Estimates, from a fitted model

# ML-estimated direct band-gap energy [electron volts]; ML-estimated Debye temperature θ_D [K]; ML-estimated highest optical phonon frequency [cm^-1]; ML-estimated melting temperature T_m [K]
FeSi$_{4}$As$_{4}$ 1.0 440 459 1200
HgK2SnTe4 1.2 130 195 920
As$_{0.97}$P$_{0.03}$ 1.4 250 320 800
TlH2O6S4Br4N2 3.4 170 2277 430
Cs$_{2}$AgBiI$_{0.7}$Br$_{5.3}$ 2.5 130 174 820
Na$_{3}$O$_{4}$Ta (C2/c, #15) 5.3 410 719 1500
CsCaPS$_{4}$ 3.9 210 582 1200
NaTi$_{2}$CuSe$_{5}$ (Cmcm, #63) 0.63 220 303 1200
NiAl2Se4 1.4 230 431 1400
Ge$_{2}$Os 0.65 380 304 1600
InCl$_{3}$ 5.6 170 309 680
K2Eu3Sn2S8 2.0 210 323 1300
Cu$_{3}$O 1.4 290 529 1300
Ba$_{3}$Ag$_{2}$Sn$_{2}$Se$_{8}$ 1.8 190 221 1200
Al$_{3.3018}$Ga$_{2.2012}$Ag$_{0.892}$Se$_{7.605}$ 2.7 240 416 1300
Ga$_{2}$HgTe$_{4}$ 1.2 180 215 1000